Estimates for ideal, clean interfaces

Task: estimate the ML-r2SCAN+rVV10 result for HfTe₂(0001) (P3̄m1) on top of PtTe₂(0001) (P3̄m1).
Answer: W_sep 0.39 J/m^2

Task: estimate the ML-r2SCAN+rVV10 result for Pd₂Ge(112̄1) (P6̄2m) on top of YF₃(111) (Pnma) (remark: this method failed a lab check: work of separation).
Answer: W_sep 0.52 J/m^2

Q: What does ML-r2SCAN+rVV10 give for NiTe₂(0001) (P3̄m1) on top of Hf(0001) (P6₃/mmc)?
A: The W_sep is 2.51 J/m^2.

Q: What does ML-r2SCAN+rVV10 give for Cu₂CdSiSe₄(010) (Pmn2₁) on top of NaYS₂(0001) (R3̄m)?
A: The W_sep is 0.39 J/m^2.

Task: estimate the ML-r2SCAN+rVV10 result for P63mc GaN(11-20) on P42/mbc SeO2(100).
Answer: W_sep 0.6 J/m^2

Task: estimate the ML-r2SCAN+rVV10 result for NbSi₂(101̄0) (P6₂22) on top of HfGeTe₄(010) (Cmc2₁) (remark: this method failed a lab check: work of separation).
Answer: W_sep 1.11 J/m^2

Task: estimate the ML-r2SCAN+rVV10 result for Na₂Te(111) (Fm3̄m) on top of Th₃N₄(0001) (R3̄m).
Answer: W_sep 0.39 J/m^2

Q: What does ML-r2SCAN+rVV10 give for the Ca(001)/Ta₂Si(101) interface (remark: this method has passed no lab check, and failed one on pairs that react)?
A: The W_sep is 2 J/m^2.